Surrogate-model predictions

Crystal & Method & Remark & Work of separation [J/m²] \\
\hline
Sb$_{2}$Te(0001)/Ca$_{4}$As$_{2}$O(001) interface & ML-estimated r²SCAN+rVV10 & this method failed a lab check: work of separation & 0.5 \\
Pnma Cr3C2(001) on P-421c Pd4Se(100) & ML-estimated r²SCAN+rVV10 & - & 4.4 \\
SmRh(100)/TiSi$_{2}$(010) [Cmcm] interface & ML-estimated r²SCAN+rVV10 & - & 5.2 \\
I4/mmm La2BiO2(101) on Pm-3m VTc(110) & ML-estimated r²SCAN+rVV10 & - & 2.3 \\